Lu4Sb2TeSe in P2/m; ML-r²SCAN+rVV10; reflectance (550 nm): 28.9 %
CaRuCu4 in P-6m2; ML-r²SCAN; reflectance (550 nm): 60.3 %
NiHf4Ge in P4/mcc; ML-r²SCAN; reflectance (550 nm): 49.9 %
BaIn4SbPt2 in P-62m; ML-r²SCAN; reflectance (550 nm): 55.9 %
BaSbAs in Cmm2; ML-r²SCAN+rVV10; reflectance (550 nm): 43.4 %
CuHf2K in Pmmn; ML-r²SCAN; reflectance (550 nm): 48.7 %
ZrHf2Y3Sr6As12 in Cm; ML-r²SCAN+rVV10; reflectance (550 nm): 35.9 %
Sn6RuPt3 in R-3m; ML-r²SCAN; reflectance (550 nm): 52.2 %
W2Ni3 in R-3m; ML-r²SCAN; reflectance (550 nm): 58.2 %
OsSnTlAlNb5 in Pnma; ML-r²SCAN; reflectance (550 nm): 55.1 %
Au13Pd2Ag2Mg8 in P4/mmm; ML-r²SCAN; reflectance (550 nm): 73.8 %
CuInZn3Al3Mg6 in P2/m; ML-r²SCAN; reflectance (550 nm): 79.7 %